Properties predicted by machine learning for materials that may not exist.

Crystal	Space group	Method	Estimated E$_g$^SOC [eV]
BaCaZnSe3	Cmcm	ML-r2SCAN+rVV10	2.1
tetragonal Pt$_9$Ga$_2$Sn	P4/mmm	ML-r2SCAN	0.0